Output of a DFT surrogate for known or invented materials.

We ran ML-r2SCAN meta-GGA on intermetallic Y4AgZn3 (P4/mmm, tetragonal) and found that its bulk modulus B_0 is 67 GPa.
When Fm-3m PrH2(111) on P4/nmm SrHCl(001) is calculated with ML-r2SCAN+rVV10 with HSE06 band edges (remark: this method failed a lab check; 4f levels left out), the n-type Schottky barrier is 0.78 eV.
We ran ML-r2SCAN meta-GGA on intermetallic Ta6Ti9Re5Au10 (Cmmm, orthorhombic) and found that its bulk resistivity at room temperature is 39.1 micro-ohm cm.
When the nickel palladium silicide Ni4Pd4Si3 (Pmn2_1, orthorhombic) is calculated with ML-r2SCAN meta-GGA, the estimated band gap E_g is 0.00 eV.
When GaAs0.9375Sb0.0625/In0.0625Ga0.9375Sb on AlP0.3125Sb0.6875(001) is calculated with ML-HSE06 with spin–orbit coupling (remark: this method failed a lab check), the VBM of GaAs0.9375Sb0.0625 relative to In0.0625Ga0.9375Sb is -0.52 eV.
When ML ZrNCl contacted by CoSi2(110) is calculated with ML-r2SCAN+rVV10 with HSE06 band edges (remark: this method failed a lab check), the n-type Schottky barrier is 0.34 eV.
We ran ML-r2SCAN+rVV10 on ML ZrSe2 contacted by VTe2 and found that its unrelaxed interfacial cleavage energy is 0.28 J/m2.
We ran ML-r2SCAN meta-GGA on AsO(PO4) (Pnma, orthorhombic) (remark: without LO-TO splitting) and found that its ω_max(Γ) is 1202 cm-1.
We ran ML-HSE06 hybrid DFT on Se on Br's site in Rb2BeBr4 (P21/m) (remark: further charges may be stable) and found that its ε(0/−) − E_v is 2.42 eV.
When the (221) surface of IrFeGa2 (P4/mmm) is calculated with ML-r2SCAN meta-GGA, the γ_surf is 1.43 J/m2.
We ran ML-r2SCAN meta-GGA on the (10-12) surface of Co2OsSc3 (P-3m1) and found that its workfunction is 3.98 eV.
We ran ML-r2SCAN meta-GGA on a (10-1)-oriented surface of ordered Sc3As0.5P1.5 (P2_1/m, monoclinic) and found that its workfunction is 3.45 eV.
When Sc3HfSiO4(AsO4)3 (P-4m2, tetragonal) is calculated with ML-r2SCAN meta-GGA, the ΔH_f is -2.68 eV per atom.
When intermetallic CaAu2Sn2 (P4/mmm, tetragonal) is calculated with ML-r2SCAN meta-GGA, the unscreened plasma frequency is 5.62 eV.
We ran ML-r2SCAN meta-GGA on a (11-20)-oriented surface of lithium calcium chromium oxide LiCa3CrO6 (R-3c, rhombohedral) (from the bulk band edges) and found that its VBM depth below vacuum is 3.28 eV.
When Cd3In3Ga3Sn2GeN12 (P21) is calculated with ML-r2SCAN meta-GGA, the bulk modulus B_0 is 151 GPa.